Approximate values from a learned model for materials that may not exist.

We ran ML-r2SCAN on YbAuW2O8 in P2/c (at 300 K) and found that its percent 4-phonon contribution to τ⁻¹ of heat-carrying phonons is 11.2.
We ran ML-r2SCAN+rVV10 on ordered Cs1.5Rb1.5Ba2SbO6 in C2/m and found that its mass per unit volume is 5.65 g/cm3.
When In2Cr in P4/mmm is calculated with ML-r2SCAN, the 66 component of the elastic stiffness tensor in Voigt notation is 25.7 GPa.
We ran ML-r2SCAN on AlRh2Y in Fm-3m and found that its 44 component of the elastic stiffness tensor in Voigt notation is 56.0 GPa.
When Ti3ScHf4Te4As4 in I4/mcm is calculated with ML-r2SCAN, the cohesive energy including spin-orbit coupling is 4.91 eV atom⁻¹.
We ran ML-DD-RSH-CAM on H_i in NbSe2Cl2 in P-1 (remark: further charges may be stable) and found that its Ec − ε(0/+) is 1.78 eV.
We ran ML-r2SCAN on HfAgZn14 in P4/nbm and found that its estimated Eg^SOC is 0.00 eV.
We ran ML-r2SCAN on SbV4Ir5 in P4/mmm and found that its imaginary part of the dielectric constant due to interband transitions at 1.25 eV is 37.0.